MnSb3Pb6I5 in I-4 (at 300 K) was studied in ML-r2SCAN+rVV10, where its phonon thermal conductivity of the isotopically pure crystal equals 0.51 W m⁻¹ K⁻¹.

Within ML-r2SCAN, Tl$_2$In$_4$Bi$_4$Te$_{19}$ in No. 81 (temperature: 300) is found to have a directionally averaged lattice thermal conductivity κ$_l$ at 300 K for a monoisotopic composition (Peierls–Boltzmann equation, r2SCAN) of 0.35 W m⁻¹ K⁻¹.

tricalcium diphosphide in No. 166 (temperature: 300) was studied in ML-r2SCAN, where its directionally averaged lattice thermal conductivity κ$_l$ at 300 K for a monoisotopic composition (Peierls–Boltzmann equation, r2SCAN) equals 4.0 W m⁻¹ K⁻¹.

spinel ZnSc$_2$S$_4$ was studied in ML-r2SCAN+rVV10, where its directionally averaged lattice thermal conductivity κ$_l$ at 300 K for a monoisotopic composition (Peierls–Boltzmann equation, r2SCAN) equals 9.4 W m⁻¹ K⁻¹.